Learned estimates of DFT results for possibly hypothetical materials (not first-principles results):

Compound	Symmetry	Case	Theory	Remark	Result
calcium yttrium oxide (CaY2O4)	Cmcm	-	ML-r²SCAN	without LO-TO splitting	highest zone-center phonon frequency 611 cm⁻¹
amorphous Co50Ga32B13P5	-	-	ML-r²SCAN	a learned potential made the glass	density 8.0 g/cm³
enargite Cu3AsS4(010)/orthorhombic AgCu2PS4(010) junction	-	-	ML-r²SCAN+rVV10 with HSE06 band edges	-	valence offset (film less substrate) 0.5 eV
CaH2	Pnma	-	ML-r²SCAN	-	static dielectric constant 11
GeSeS glass (atomic ratio Ge:Se:S = 23:25:52)	-	-	ML-r²SCAN+rVV10	a learned potential made the glass	Young's modulus 12 GPa
gallium zirconium nitride (GaZr3N2)	P6_3/mmc	neutral Va(N), N-rich limit	ML-r²SCAN	-	formation energy 3.9 eV
cesium magnesium bismuth antimonide (Cs3MgBiSb)	Pbcm	temperature: 300	ML-r²SCAN	-	mean lattice thermal conductivity with one isotope of each element at 300 K by the Boltzmann equation in r2SCAN 0.3 W/(m K)
GeC(10-10) surface	P6_3mc	-	an ML model of the study of adsorption in HSE06+D4 (starting from r²SCAN's structures)	-	adsorption energy of H by HSE06+D4 -1.1 eV
fcc Pd	-	Ti at infinite dilution	ML-r²SCAN	-	heat of solution from its element -3.2 eV
amorphous Nb86Si14 oxynitride with 50% N	-	-	ML-r²SCAN+rVV10	a learned potential made the glass	Young's modulus 126 GPa
SrS4O13	C2/c	-	ML-r²SCAN	-	electronic permittivity 2.3
amorphous In57Zn23Ga10Si10 oxide	-	-	ML-r²SCAN	a learned potential made the glass	static dielectric constant 14
ordered Hf0.125Ti0.875N	Fm-3m	Va(N) migration, path: the easiest	ML-r²SCAN on a learned potential's paths	-	migration barrier 3.3 eV
NiFeTi2O6	P1	-	ML-r²SCAN+U	-	bulk modulus 192 GPa
calcium manganese cadmium phosphide (CaMnCdP2)	P-3m1	-	ML-r²SCAN	-	estimated band gap 1.0 eV
crystalline Al3Ta on amorphous ZrO2	-	-	ML-r²SCAN	a learned potential made the glass; this method failed a lab check	effective work function 3.7 eV